About these data: all values are estimated by a machine-learned model of the named method and are neither calculated nor measured. Some random noise has been added.

Within the ML-predicted HSE06 approximation, the complex binding energy (isolated defects minus complex) for neutral pair from neutral constituents for the Ba_{Be}–Ga_{Be} complex in wurtzite BeO takes the value 0.2 eV.
The ML-predicted HSE06 value of the binding energy for neutral defects (positive means attraction) for phosphorus incorporated on the selenium sublattice neighboring nitrogen incorporated on the selenium sublattice (P$_{\mathrm{Se}}$–N$_{\mathrm{Se}}$) in cubic ZnSe is about 0.94 eV.
Here the binding energy of the complex for neutral pair from neutral constituents (isolated defects minus complex) for Sb on O's site next to interstitial Ag in α-Al2O3 (R-3c) is given by ML-predicted HSE06 as 4.6 eV.
The ML-predicted HSE06 value of the binding energy E_b (neutral pair from neutral constituents, positive = bound) for a pair made of H at an interstitial site and a Li-on-Cu substitution (Hᵢ–Li_Cu) in copper(I) oxide (Pn3̄m, no. 224) is 0.99 eV.
Going by ML-predicted HSE06, the Eb for neutral defects (energy cost of separating the pair) for a vanadium interstitial adjacent to a substitutional Re impurity at the Zn site in zinc-blende ZnS should be 2.82 eV.
ML-predicted HSE06 binding energy (positive if they attract) (between neutral defects) for H on O's site next to interstitial Ni in β-Ga2O3 (C2/m): about 2.4 eV.
Applied to C on S's site next to interstitial Ta in zinc-blende ZnS (F-43m), ML-predicted HSE06 gives the binding energy Eb (neutral defects, positive = bound) as 5.61 eV.
Using ML-predicted HSE06, we find that the neutral complex binding energy for a vacancy on the Mo sublattice and a single Co adatom on neighbouring sites in 1L-MoSe2 is 4.6 eV.
According to ML-predicted HSE06, the binding energy (neutral defects, > 0 is attractive) for the Ba-Sb pair (Ba(Si)–Sb(C)) in 4H-silicon carbide (P63mc) equals 1.3 eV.
The pairing energy (positive = bound) for neutral pair from neutral constituents for a Te-site vacancy adjacent to Mn in an interstitial position in zinc telluride, according to ML-predicted HSE06, is 1.4 eV.
Method: ML-predicted HSE06; property: binding energy of the complex for neutral defects (> 0 is attractive); structure: a Cd substitutional on Si adjacent to a vanadium interstitial in 4H-carborundum; value: 3.5 eV.
Note that the ML-predicted HSE06 binding energy (positive if they attract) (between neutral defects) for the (Li_{i} + Bi_{O}) complex in alpha-Al2O3 is 3.1 eV.
The ML-predicted HSE06 data give the binding energy (neutral pair from neutral constituents, energy released on pairing) for V$_{\mathrm{In}}$-Pt$_{\mathrm{Zn}}$ in IGZO (InGaZnO$_{4}$) (P2/m, no. 10, ordered alloy structure) as 2.6 eV.
If ML-predicted HSE06 is used for the Pt_i-Ru_i complex in aluminum nitride, the resulting binding energy (positive if they attract) (between neutral defects) is 2.0 eV.
With ML-predicted HSE06, the binding energy (positive if they attract) (between neutral defects) for the aluminum–vacancy complex (Al_Cd–V_Cd) in CdTe is about 1.5 eV.
Next is a pair made of an interstitial Ru atom and the Sn vacancy in α-SnO (P4/nmm, no. 129), where ML-predicted HSE06 puts the complex binding energy for neutral defects (energy cost of separating the pair) at 1.4 eV.
